Learned estimates of DFT results for known or invented materials:

compound  symmetry  functional  ωp [eV]
orthorhombic ZrPt₅Sb₂  Immm, No. 71  ML-r²SCAN  3.54
monoclinic V₄Ga₃Fe₅B₃  C2/m, No. 12  ML-r²SCAN  1.82
Pd6Mg5P  Immm  ML-r²SCAN  4.85
monoclinic V₃Ti₄Mo₄  C2/m, No. 12  ML-r²SCAN  3.33
monoclinic TiNi₂Be₆  C2/m, No. 12  ML-r²SCAN  4.01
monoclinic Ca₂Ni₅B₄  C2/m, No. 12  ML-r²SCAN  2.85
hexagonal LaPd₂Ag₃  P6/mmm, No. 191  ML-r²SCAN  4.50
tetragonal LaMg₄Zn₂  P4₂/mnm, No. 136  ML-r²SCAN  3.65